Machine-learning estimates, not calculations

ML-r²SCAN+rVV10 run on rock-salt NdTe (100) deposited on CsCl-type PrCd (100) finished: work of separation = 1.41 J/m²
ML-r²SCAN+rVV10 run on rhombohedral RbDyO2 (10-14) deposited on thortveitite-type In2Si2O7 (110) finished: work of separation = 1.24 J/m²